GaN (0001̄) with a Zr₂Si overlayer by ML-r2SCAN -> interfacial energy -1.06 J/m2
AgZn [P2/c] by ML-r2SCAN -> formation energy -0.01 eV per atom
Ba0.5Pb0.5HfO3/CaZrO3 on La0.5Bi0.5ScO3(001) by an ML model of a dielectric-dependent hybrid + spin-orbit coupling (remark: this method failed a lab check) -> valence band offset E_v(Ba₀.₅Pb₀.₅HfO₃) − E_v(CaZrO₃) 0.84 eV
CdS (101̄0) with a Mo₃Ge overlayer by ML-r²SCAN with HSE06 band edges (remark: this method failed a lab check) -> E_c − E_F at the interface 0.20 eV
LaₓBi₁₋ₓAlO₃ (x = 0.5)/LaScO₃ heterostructure on a (001) SrSnO₃ substrate by an ML model of a dielectric-dependent hybrid + spin-orbit coupling (remark: this method failed a lab check) -> valence band offset E_v(La₀.₅Bi₀.₅AlO₃) − E_v(LaScO₃) 0.25 eV
Pt(001) on WO3(010) (monoclinic tungsten trioxide structure) by ML-r²SCAN+rVV10 with HSE06 band edges -> E_c − E_F at the interface 0.14 eV
InSe₂ [I4/m] by ML-r²SCAN+rVV10 -> electron band mass 0.265 m0
ML BiOCl on an Os (0001) electrode by ML-r²SCAN+rVV10 -> unrelaxed work of separation W_sep 0.46 J/m2
ZrIrSbO6 [R3c] by ML-r2SCAN -> ε_s 16.8
Ni₆₂P₂₆Ta₁₂ metallic glass by ML-r2SCAN (remark: a learned potential made the glass) -> ΔE_f -0.43 eV per atom
amorphous Si67Mg28Ta5 oxynitride with 33% N by ML-r2SCAN (remark: a learned potential made the glass) -> static relative permittivity ε_r 7.9
orthorhombic Ba₃P₄ (010)/cubic BaO (100) interface by ML-r²SCAN+rVV10 (remark: this method failed a lab check) -> work per unit area to separate the interface into two free surfaces 0.47 J/m2
Cu₃VFe₄O₁₆ [Pm] by ML-HSE06 -> predicted band gap E_g 0.64 eV
Mo₃Se₅ [Pnnm], (301) facet by ML-r2SCAN -> VBM depth below vacuum 5.14 eV
ReNiAcO₆ [P312] by ML-r²SCAN+U and HSE06 -> ε_s 24.0
Tl₃Rb₃Ge₂F₁₄ [Cm], (101̄) facet by ML-r2SCAN -> surface energy 0.19 J/m2
Ag₄CaP₂ [Cmmm] by ML-r2SCAN -> plasma frequency ω_p 4.41 eV
Sm8Si4O14Te5Se [I41/amd] by ML-HSE06, on the structure from r²SCANh -> ε_∞ (HSE06) 5.49
orthorhombic SnS (100)/rhombohedral AlF₃ (101̄4) heterostructure by ML-r²SCAN+rVV10 with HSE06 band edges -> valence band offset E_v(SnS) − E_v(AlF₃) 7.04 eV
CuH [P63mc], (10-10) surface, from the bulk band edges by ML-r2SCAN -> VBM depth below vacuum 4.49 eV
TiK₂F₆ [P6₃mc] by ML-r2SCAN -> electronic contribution to the dielectric constant 2.18
MoW₄V₃ [Imm2] by ML-r2SCAN -> formation energy -0.08 eV per atom
Ni₄Cr₃V₂ [Fd3̄m] by ML-PBEsol + spin-orbit coupling -> intrinsic resistivity at 300 K 133 μΩ·cm
Ir₂YB [P6₂22], neutral vacancy on the B sublattice, B-rich by ML-r2SCAN -> ΔE_f 1.89 eV
rhombohedral Al₂O₃ (011̄2)/tetragonal Sr₂TiO₄ (110) heterostructure by ML-r²SCAN+rVV10 with HSE06 band edges -> valence band offset E_v(Al₂O₃) − E_v(Sr₂TiO₄) -0.69 eV
Nb₆PbS₈ [R3̄] by ML-r2SCAN -> predicted band gap E_g 0.00 eV
Ga₉In₂La₃P₈N₆ [P1̄], (Ga_In + In_Ga) defect complex, charge: 0 by ML-r2SCAN -> formation energy of a pair of neighbouring anti-site defects -0.01 eV
a-Te₈₆As₁₁Ge₃ by ML-r²SCAN+rVV10 (remark: a learned potential made the glass) -> mass per unit volume 5.62 g/cm^3
a-Te₅₁Sn₄₃As₆ by ML-r²SCAN+rVV10 (remark: a learned potential made the glass) -> elastic modulus (E) 25.8 GPa
orthorhombic KCuO₂ (110)/cubic Ba₂MgWO₆ (111) heterostructure by ML-r²SCAN+rVV10 with HSE06 band edges -> valence band offset E_v(KCuO₂) − E_v(Ba₂MgWO₆) -0.48 eV
InWC₄ [Pmma], (111) facet by ML-r2SCAN -> E_vac − E_F 4.17 eV
amorphous Si77Ti15Al8 oxide by ML-r2SCAN (remark: a learned potential made the glass) -> static relative permittivity ε_r 4.87